# Neural-network predictions for real and hypothetical materials

We ran ML-r²SCAN on Ba3Sc2MoO9 in P-3m1 and found that its F_vib(600 K) is -75 meV atom⁻¹. When the lithium cobalt fluoride LiCoF6 in P-1 is calculated with ML-r2SCAN+U+rVV10 and HSE06, the wavenumber of the most intense infrared band is 616 cm⁻¹. We ran ML-r2SCAN shifted to the HSE06 gap on Ra5Y2Al2ZrO13 in P63/mmc and found that its direct absorption edge (α = 1 μm⁻¹) is 5.0 eV. When oxygen-site nitrogen (N_{O}) in Bi2O2(SeO3) in Aem2 (under the most favorable growth conditions for the defect) is calculated with ML-r2SCAN+rVV10 with HSE06 band edges (remark: further charges may be stable), the defect formation energy ΔHD,q (q = +1, EF = EV) is 3.2 eV. We ran ML-r²SCAN on intermetallic Mg2ZrCo in Cmcm and found that its volume-normalised absorption cross-section of a small spherical particle in water over 400–700 nm is 14 μm²/μm³. We ran ML-r²SCAN on intermetallic Sr4RhSc3 in Pmm2 and found that its V/N is 38 Å³ per atom. We ran ML-r²SCAN on La3Mg13V3Co3Au2 in I4/m and found that its ωp,min is 1.4 eV. When ScPt8P2 in C2/m is calculated with ML-r²SCAN, the bare Drude plasma energy is 3.7 eV. We ran ML-HSE on C18H10Cl2O2 in P-1 and found that its birefringence is 0.49. We ran ML-r²SCAN on the copper antimonide Cu5Sb in Amm2 and found that its C66 is 32 GPa. We ran ML-r2SCAN+U on BaNi2(NO4)2 in P-1 and found that its mean-field transition temperature TMF is 32 K. We ran ML-r²SCAN on intermetallic Sc5CoAg4 in P-1 and found that its C44 is 40 GPa.